Estimated by a model fitted to DFT

formula, symmetry, case, functional, remark, result
4H-SiC, -, Sc-for-C substitution paired with a Cl interstitial, ML-HSE, -, "binding energy Eb ((Sc_C-Cl_i)^{•••} from Sc_C^{••} + Cl_i^{•}, > 0 is attractive) 0.45 eV"
2H-WS2, P63/mmc, B-for-W substitution paired with a Se-for-S substitution, ML-HSE, shallow levels aren't counted, charge-state transition level (2-/3-) referenced to the VBM 1.23 eV
corundum Al2O3, -, "migration of the W_Al–Va_Al pair, charge state 0", ML-r²SCAN, -, migration barrier 2.93 eV
InGaZnO4, P2/m, "Sc on Zn's site next to interstitial O, an ordered alloy", ML-predicted HSE, -, "binding energy Eb ((Sc_Zn-O_i)′ from Sc_Zn^{•} + O_i′′, > 0 is attractive) 1.52 eV"
ferroelectric orthorhombic HfO2, -, P-for-O substitution paired with a Sr-for-Hf substitution, estimated HSE, -, "binding energy Eb ((P_O-Sr_Hf)′′′ from P_O′ + Sr_Hf′′, > 0 is attractive) -0.35 eV"
CuAu-I ordered In0.5Ga0.5As, P-4m2, "P-for-In substitution paired with a S-for-As substitution, ordered alloy phase", ML-predicted HSE, -, "binding energy Eb ((P_In-S_As)^{•} from P_In^{×} + S_As^{•}, > 0 is attractive) 0.68 eV"
zinc-blende BN, -, Be-for-B substitution paired with a Co interstitial, surrogate HSE, shallow levels aren't counted, charge-state transition level (+/0) referenced to the VBM 2.67 eV
C, Fd-3m, Al on C's site next to interstitial Fe, ML-predicted HSE, -, "binding energy Eb (neutral pair from neutral constituents, > 0 is attractive) 4.58 eV"
fluorite-type CaF2, -, "S_i diffusion, charge state 0", ML-predicted r²SCAN, -, migration barrier 0.64 eV
MgO (magnesium oxide), -, Co interstitial paired with a H interstitial, ML-HSE, -, "binding energy Eb ((Co_i-H_i)′′ from Co_i′ + H_i′, > 0 is attractive) 0.14 eV"
Si, -, Al substitutional paired with a Pd substitutional, ML-HSE, shallow levels aren't counted, charge-state transition level (+/0) referenced to the VBM 0.38 eV
Ge, -, "Mn_i diffusion, charge state 0", estimated r²SCAN, -, migration barrier 0.3 eV
β-Si3N4, -, "Sb_i diffusion, charge state +1", estimated HSE, -, migration barrier 0.1 eV
molybdenite (MoS2), P63/mmc, K-for-Mo substitution paired with a Te-for-S substitution, ML-HSE, shallow levels aren't counted, charge-state transition level (2-/3-) referenced to the VBM 1.21 eV
β-Ga2O3, -, P-for-Ga substitution paired with a vanadium interstitial, ML-estimated HSE, -, "binding energy Eb ((P_Ga-vanadium_i)^{•••} from P_Ga^{••} + vanadium_i^{•}, > 0 is attractive) -0.38 eV"
AlAs (aluminum arsenide), -, C-for-As substitution paired with a P-for-Al substitution, estimated HSE, -, "binding energy Eb (neutral pair from neutral constituents, > 0 is attractive) 1.91 eV"
hexagonal La2O3, P-3m1, Hf on La's site next to Hf on La's site, ML-predicted HSE, -, "binding energy Eb ((Hf_La-Hf_La)′′ from Hf_La′ + Hf_La′, > 0 is attractive) 0.34 eV"
romarchite (SnO), -, Na-for-Sn substitution paired with a F interstitial, estimated HSE, shallow levels aren't counted, charge-state transition level (-/2-) referenced to the VBM 0.42 eV
orthorhombic Si2N2O, -, "Ti_i diffusion, charge state +1", ML-r²SCAN, -, migration barrier 0.75 eV
GaSb (gallium antimonide), -, "Pt_i diffusion, charge state +2", surrogate r²SCAN, -, migration barrier 0.78 eV
HfSiO4, I41/amd, Ag on Si's site next to C on Si's site, estimated HSE, -, "binding energy Eb ((Ag_Si-C_Si)′′′′′ from Ag_Si′′′ + C_Si′′, > 0 is attractive) -1.18 eV"
HfZrO4, Pc, "W on Hf's site next to a vacancy of O, an ordered alloy", ML-predicted HSE, -, "binding energy Eb (neutral pair from neutral constituents, > 0 is attractive) 0.77 eV"
garnet Y3Al5O12, -, "Hf_i diffusion, charge state +2", ML-predicted HSE, -, migration barrier 1.44 eV
tetragonal ZrO2, -, "B_i diffusion, charge state +1", estimated r²SCAN, -, migration barrier 1.44 eV